# Surrogate-model predictions (not calculations)

formula & space group & method & electron polaron mass [m_e] \\
\hline
orthorhombic Ga$_4$SnO$_8$ & Pnma & ML-DFT (r2SCAN) & 0.348 \\
orthorhombic Zn$_2$Al$_2$O$_5$ & Pnma & ML-DFT (r2SCAN) & 0.48 \\
triclinic BaAs$_2$S$_4$ & P1 & ML-r2SCAN+rVV10 and r2SCAN & 1.41 \\
Na2SnTeO6 & P21/c & ML-DFT (r2SCAN) & 0.51 \\
NaTaTeO6 & P-31c & ML-r2SCAN+rVV10 and r2SCAN & 1.71 \\
Cd2In3AgPdSe6S2 & Cm & ML-r2SCAN+rVV10 and r2SCAN & 0.330 \\
Bi2(SeO4)(PuO3)2 & C2/c & ML-DFT (r2SCAN) & 7.4 \\
Mg2NbN3 & Cmc21 & ML-DFT (r2SCAN) & 1.26 \\